Estimated by a model fitted to DFT

anatase TiO2 [I41/amd], Na on Ti's site next to Zr on Ti's site by ML-predicted HSE06 → complex binding energy (Fermi energy at the conduction band edge, energy released on pairing) -0.05 eV
A-La2O3, pair made of a substitutional antimony impurity at the lanthanum site and a substitutional niobium impurity at the lanthanum site (SbLa–NbLa) by surrogate HSE06 → complex binding energy (Nb_La⁺² + Sb_La⁺² ⇌ (Nb_La–Sb_La)⁺⁴, energy released on pairing) 0.16 eV
monoclinic HfO2 [P21/c], pair made of a substitutional lutetium impurity at the hafnium site and a substitutional boron impurity at the hafnium site (LuHf–BHf) by ML-HSE06 → complex binding energy (B_Hf⁺¹ + Lu_Hf⁻¹ ⇌ (B_Hf–Lu_Hf)⁰, energy released on pairing) 1.26 eV
monoclinic Ga2O3, pair made of an interstitial lithium atom and a substitutional hafnium impurity at the gallium site (Li_i–Hf_Ga) by ML-estimated HSE06 → complex binding energy (Hf_Ga⁺¹ + Li_i⁺¹ ⇌ (Hf_Ga–Li_i)⁺², energy released on pairing) -0.39 eV
3C-CSi, pair made of an interstitial copper atom and carbon on the silicon site (Cu_i–C_Si) by ML-predicted HSE06 → complex binding energy (neutral defects, energy released on pairing) 0.77 eV
Si-I, pair made of an interstitial nickel atom and an interstitial chromium atom (Ni_i–Cr_i) by ML-estimated HSE06 → complex binding energy (neutral defects, energy released on pairing) 0.3 eV
zinc blende AsGa, pair made of an interstitial vanadium atom and a substitutional strontium impurity at the gallium site by ML-estimated HSE06 → complex binding energy (Fermi energy at mid-gap, energy released on pairing) 0.66 eV
α-Al2O3 [R-3c], pair made of an interstitial hydrogen atom and a substitutional tungsten impurity at the aluminum site (H_i–W_Al) by estimated HSE06 → complex binding energy (Fermi energy at the valence band edge, energy released on pairing) -1.2 eV